- ordered Mg$_{0.4}$Cd$_{0.6}$S in I-4m2, No. 119: ML-r2SCAN+rVV10 shifted to the HSE06 gap predicted offset of the absorption onset above the band gap 0.029 eV
- ZrWTeO$_5$F$_2$ in P2$_1$/c, No. 14: ML-r²SCAN normal-incidence reflectivity from ε$_∞$ 0.118
- Ba₄YMn₃O₁₂ (barium yttrium manganese oxide) in Cm: ML-r²SCAN bulk modulus (K) 112 GPa
- InZrNbO$_6$ in P-31c, No. 163: ML-r²SCAN effective mass of electrons in the (001) plane 0.95 m0